a-SiO₂/a-HfO₂ interface with Ga–Ti oxide interlayer (cation ratio 75:25) / ML-r2SCAN (remark: a learned potential made the glass; this method failed a lab check; the HfO2 is largely crystalline) / change in threshold voltage 0.108 V
ZnRh₂SnO₆(010) slab (space group Cm, no. 8) / ML-r2SCAN / E_surf 1.75 J/m^2
amorphous La₀.₅₂Si₀.₃₆Y₀.₀₇Ti₀.₀₅Ox / ML-r2SCAN (remark: a learned potential made the glass) / formation energy per atom -3.46 eV/atom
monolayer PdS₂ contacted by ZrSiSe / ML-r2SCAN+rVV10 with HSE06 band edges (remark: this method failed a lab check) / n-type barrier height 0.92 eV
Na₃KU₂Se₆ (space group C2/m, no. 12) / ML-r2SCAN+rVV10 / E_form -1.54 eV/atom
ScTiCo₂Ru(101) slab (space group Pmmm, no. 47) / ML-r2SCAN / E_surf 2.29 J/m^2
PtP₂(100) with a Nb(100) overlayer / ML-r2SCAN+rVV10 with HSE06 band edges (remark: this method failed a lab check) / n-type barrier height 1.01 eV
Ba2NiF6 (space group P-3m1), neutral Ni vacancy, Ni-rich / ML-r2SCAN+U / formation enthalpy 6.37 eV
CaPtGa₂O₅ (space group Pmmm, no. 47) / ML-r2SCAN / E_form -1.95 eV/atom
amorphous Ti₀.₆Ba₀.₄Ox / ML-r2SCAN (remark: a learned potential made the glass) / ε(0) 17.5
Fm-3m Co2FeAl(111) on Pna21 MgGeN2(100) / ML-r2SCAN+rVV10 with HSE06 band edges (remark: this method failed a lab check) / n-type barrier height 1.90 eV
Ge₂MgTe₈ (space group P-1, no. 2) / ML-r2SCAN+rVV10 / E_form -0.16 eV/atom